{"compound": "Ag2SiSe3", "space_group": "Ibca", "system": "Ag migration by the interstitial mechanism, charge: 1, path: the easiest", "method": "ML-r2SCAN on a learned potential's paths", "migration energy barrier [eV]": 0.12}
{"compound": "Li3N", "space_group": "No. 221", "system": "Li vacancy (Vac_Li) diffusion, ion charge: 1, path: the easiest", "method": "ML-r2SCAN on a learned potential's paths", "migration energy barrier [eV]": 0.25}
{"compound": "BaCrO4", "space_group": "No. 14", "system": "Ba vacancy (Vac_Ba) diffusion, ion charge: 2, path: the easiest", "method": "ML-HSE06 on a learned potential's paths", "migration energy barrier [eV]": 1.56}
{"compound": "NiAs2O4", "space_group": "No. 135", "system": "Ni vacancy (Vac_Ni) diffusion, ion charge: 2, path: the easiest", "method": "ML-HSE06 on a learned potential's paths", "migration energy barrier [eV]": 1.26}